Calculated results with some random noise added

Task: estimate the approximate HSE06 hybrid DFT result for Li diffusing interstitially in α-quartz GeO2 (charge state +1).
Answer: migration barrier (along [0 0 1]) 0.17 eV